Approximate values from a learned model (not calculations).

crystal & method & remark & mass density (ρ) [g cm⁻³] \\
\hline
glassy Te0.48As0.44Sn0.08 & ML-r2SCAN+rVV10 & a learned potential made the glass & 5.47 \\